However they are worded, all statements below give machine-learned estimates of the named method's results, not calculations or measurements. Some random noise has been added.

The estimated hybrid DFT (HSE06) value of the binding energy for neutral pair from neutral constituents (positive means attraction) for the carbon-oxygen pair (C_Si–O_i) in zinc-blende SiGe (atomically ordered alloy) is 0.89 eV.
For reference, the estimated hybrid DFT (HSE06) trap binding energy (last interstitial only, all species neutral, positive if trapped) for the defect in Ge made by adding the Zn_i defect to a monovacancy with three Al substituted in its first shell is 2.61 eV.
The pairing energy (neutral defects, isolated defects minus complex) that estimated hybrid DFT (HSE06) assigns to a Ga–Pd defect pair (Ga_Si–Pdᵢ) in zinc-blende SiGe (ordered arrangement of the alloy atoms) is 1.30 eV.
With exchange and correlation described by estimated hybrid DFT (HSE06), the total binding energy (energy released on assembling the neutral cluster from isolated neutral defects) for a cluster of one In and three Be substituted next to a vacancy in diamond-cubic Ge (Fd-3m) is 2.60 eV.
For the Hf_Ge–In_Ge complex in zinc-blende Si0.5Ge0.5 (an ordered alloy), the estimated hybrid DFT (HSE06) binding energy (positive if they attract) (between neutral defects) is 0.8 eV.
With exchange and correlation described by estimated hybrid DFT (HSE06), the pair binding energy (neutral pair from neutral constituents, energy released on pairing) for As_Si-Nᵢ in zincblende SiGe (ordered mixed crystal) is about 1.0 eV.
In estimated hybrid DFT (HSE06), the trap binding energy (last interstitial only, all species neutral, positive if trapped) associated with the Cl_i defect trapped by a complex of one vacancy and four Ga on adjoining lattice sites in diamond cubic silicon is about 5.48 eV.
